Surrogate-model predictions for real and hypothetical materials:

tetragonal Ni₂ScSi₂ (P4/nmm) by ML-r²SCAN => interband ε2 at 0.5 eV 43
tetragonal Hg₃Rh₈Sc₆ (P4/mmm) by ML-r²SCAN => interband ε2 at 0.5 eV 76